Rough figures, taken from calculations and perturbed at random

formula  symmetry  case  theory  energy gain upon Sn_Hf(-2) + Zr_Hf(0) → Sn_Hf–Zr_Hf(-2) [eV]
monoclinic HfO2  P21/c  substitutional Sn on the Hf site as a nearest neighbour of Zr occupying one Hf site  approximate HSE06  -0.23